Machine-learning estimates, not calculations

[ML-r²SCAN+rVV10] film of MgB2 (0001) on CuAl2 (110): interface separation energy = 3.82 J/m²